non-crystalline zirconium silicon oxynitride (Zr0.85Si0.15O1.021N0.653)
functional: ML-r²SCAN+rVV10
remark: a learned potential made the glass
energy of formation: -2.75 eV atom⁻¹

a-Ni0.79Ta0.21
functional: ML-DFT-r2SCAN
remark: a learned potential made the glass
energy of formation: -0.12 eV atom⁻¹

non-crystalline AlGaInOx (Al:Ga:In = 44:40:16)
functional: ML-r²SCAN+rVV10
remark: a learned potential made the glass
energy of formation: -2.48 eV atom⁻¹

non-crystalline Ge0.63Te0.17Al0.11Sb0.09
functional: ML-r²SCAN+rVV10
remark: a learned potential made the glass
energy of formation: 0.04 eV atom⁻¹

non-crystalline SiGeHfOx (Si:Ge:Hf = 58:22:20)
functional: ML-r²SCAN+rVV10
remark: a learned potential made the glass
energy of formation: -2.81 eV atom⁻¹

non-crystalline Hf0.58Ca0.34P0.08Ox
functional: ML-r²SCAN+rVV10
remark: a learned potential made the glass
energy of formation: -3.54 eV atom⁻¹

non-crystalline Ga0.82Na0.18Ox
functional: ML-r²SCAN+rVV10
remark: a learned potential made the glass
energy of formation: -2.01 eV atom⁻¹

amorphous Co69Al26Ti5 oxide
functional: ML-r²SCAN+rVV10
remark: a learned potential made the glass
energy of formation: -2.19 eV atom⁻¹

amorphous Hf72Ba17Ti11 oxide
functional: ML-r²SCAN+rVV10
remark: a learned potential made the glass
energy of formation: -3.65 eV atom⁻¹

non-crystalline Se0.68As0.22Ge0.1
functional: ML-r²SCAN+rVV10
remark: a learned potential made the glass
energy of formation: -0.07 eV atom⁻¹

non-crystalline Si0.64Lu0.22B0.14Ox
functional: ML-r²SCAN+rVV10
remark: a learned potential made the glass
energy of formation: -3.06 eV atom⁻¹

amorphous Si83Mg11B6 oxide
functional: ML-r²SCAN+rVV10
remark: a learned potential made the glass
energy of formation: -2.93 eV atom⁻¹

non-crystalline silicon hafnium oxide (Hf/(Si+Hf) = 0.04)
functional: ML-r²SCAN+rVV10
remark: a learned potential made the glass
energy of formation: -3.00 eV atom⁻¹

amorphous H43Al39Co18 at 2.430 g/cm³
functional: ML-r²SCAN+rVV10
remark: a learned potential made the glass
energy of formation: 0.02 eV atom⁻¹

non-crystalline tin silicon oxide (Si/(Sn+Si) = 0.19)
functional: ML-r²SCAN+rVV10
remark: a learned potential made the glass
energy of formation: -1.93 eV atom⁻¹

non-crystalline tin indium gallium oxide (In/(Sn+In+Ga) = 0.42, Ga/(Sn+In+Ga) = 0.1)
functional: ML-r²SCAN+rVV10
remark: a learned potential made the glass
energy of formation: -1.79 eV atom⁻¹

non-crystalline Ge0.42Hf0.37As0.18Sb0.03
functional: ML-r²SCAN+rVV10
remark: a learned potential made the glass
energy of formation: -0.44 eV atom⁻¹

amorphous La45Lu40Al15 oxide
functional: ML-r²SCAN+rVV10
remark: a learned potential made the glass
energy of formation: -3.65 eV atom⁻¹

a-Co0.41Fe0.3B0.18Si0.11
functional: ML-DFT-r2SCAN
remark: a learned potential made the glass
energy of formation: -0.06 eV atom⁻¹

non-crystalline Zn0.72Si0.28Ox
functional: ML-r²SCAN+rVV10
remark: a learned potential made the glass
energy of formation: -2.08 eV atom⁻¹

non-crystalline Sr0.59N0.41
functional: ML-DFT-r2SCAN
remark: a learned potential made the glass
energy of formation: -0.82 eV atom⁻¹

amorphous C61Ge24N10H5 at 2.328 g/cm³
functional: ML-r²SCAN+rVV10
remark: a learned potential made the glass
energy of formation: 0.35 eV atom⁻¹

amorphous Si51N36B13 at 2.603 g/cm³
functional: ML-r²SCAN+rVV10
remark: a learned potential made the glass
energy of formation: -0.52 eV atom⁻¹

a-Co0.73P0.16Ta0.11
functional: ML-DFT-r2SCAN
remark: a learned potential made the glass
energy of formation: -0.12 eV atom⁻¹

non-crystalline Al0.45Si0.38Zr0.17Ox
functional: ML-r²SCAN+rVV10
remark: a learned potential made the glass
energy of formation: -3.16 eV atom⁻¹

non-crystalline S0.43Ge0.37Te0.2
functional: ML-r²SCAN+rVV10
remark: a learned potential made the glass
energy of formation: -0.15 eV atom⁻¹

non-crystalline Sb0.43Se0.43S0.14
functional: ML-r²SCAN+rVV10
remark: a learned potential made the glass
energy of formation: -0.18 eV atom⁻¹

non-crystalline Hf0.34La0.27Bi0.21P0.18Ox
functional: ML-r²SCAN+rVV10
remark: a learned potential made the glass
energy of formation: -3.06 eV atom⁻¹

non-crystalline magnesium silicon oxynitride (Mg0.86Si0.14O0.887N0.169)
functional: ML-r²SCAN+rVV10
remark: a learned potential made the glass
energy of formation: -2.56 eV atom⁻¹

non-crystalline hafnium silicon oxynitride (Hf0.95Si0.05O0.959N0.694)
functional: ML-r²SCAN+rVV10
remark: a learned potential made the glass
energy of formation: -2.81 eV atom⁻¹

amorphous Si38Ge30Se32
functional: ML-r²SCAN+rVV10
remark: a learned potential made the glass
energy of formation: -0.04 eV atom⁻¹

amorphous Si56Ta44
functional: ML-DFT-r2SCAN
remark: a learned potential made the glass
energy of formation: -0.16 eV atom⁻¹